Machine-learning estimates, not calculations

- PrMg(110) on top of MgI2(01-11): ML-predicted r2SCAN+rVV10 (remark: this method failed a lab check: work of separation) ideal work of separation (W_sep) 0.68 J m-2
- NbRh3(100) on top of Ca2PI(10-14): ML-predicted r2SCAN+rVV10 (remark: this method failed a lab check: work of separation) ideal work of separation (W_sep) 1.94 J m-2
- Ce(001)/rutile-structured OsO2(101) interface: ML-predicted r2SCAN+rVV10 (remark: this method has passed no lab check, and failed one on pairs that react) separation work 4.98 J m-2
- Fm-3m Ag(111) on Pmmn CrSBr(001): ML-predicted r2SCAN+rVV10 (remark: this method failed a lab check: work of separation) ideal work of separation (W_sep) 0.35 J m-2
- RbDyO2(0001) on top of ZnAl2S4(111): ML-predicted r2SCAN+rVV10 ideal work of separation (W_sep) 0.8 J m-2
- TaSe3(10-1) on top of hexagonal YSi2(11-20): ML-predicted r2SCAN+rVV10 ideal work of separation (W_sep) 0.55 J m-2
- P-3m1 MgBr2(0001) on Cmcm TlI(001): ML-predicted r2SCAN+rVV10 ideal work of separation (W_sep) 0.19 J m-2
- P-1 HfZrO4(110) [baddeleyite (110)] on Pbcm PbO(100): ML-predicted r2SCAN+rVV10 ideal work of separation (W_sep) 0.6 J m-2